# Estimates from a network trained on simulations for materials that may not exist (not first-principles results)

| Formula | Symmetry | System | Functional | Filled surface-state position with respect to the VB maximum [eV] |
|---|---|---|---|---|
| LaVGaCoWO10(11-2) slab | P-1 | - | ML-DFT (r2SCAN) | 0.29 |
| Sb3AsO6 | Pc | (010) surface | ML-DFT (r2SCAN) | 0.20 |
| SrTi(AsO3)2 | R-3 | (10-14) surface | ML-DFT (r2SCAN) | 0.27 |
| SrCu4O3(010) slab | P-1 | - | ML-DFT (r2SCAN) | 0.26 |